Estimated by a model fitted to DFT

Within ML-predicted DFT-HSE06, Ag on Si's site next to interstitial Ni in diamond cubic Si in Fd-3m is found to have a binding energy (positive if bound) for (Ag_Si–Ni_i)^{+1} formed from Ag_Si^{+1} + Ni_i^{0} of 0.84 eV.

Interstitial fluorine paired with zinc replacing silicon in quartz (silicon(IV) oxide) in P3221 was studied in ML-estimated DFT-HSE06, where its binding energy (positive if bound) for EF at the VBM equals 0.64 eV.